Within ML-DFT (r2SCAN), ZnIrZr2(012) surface in P2_1/m, no. 11 is found to have a work function Φ of 3.97 eV.